Estimates for ideal, clean interfaces

P63/mmc V2AlC (0001)/Pnma BaCu2Se2 (001) junction
functional: surrogate r²SCAN+rVV10
remark: this method failed a lab check: work of separation
work of separation W_sep: 3.24 J/m²

P21/m HfSe3(001) on P42/nmc ZrO2(100)
functional: surrogate r²SCAN+rVV10
work of separation W_sep: 0.6 J/m²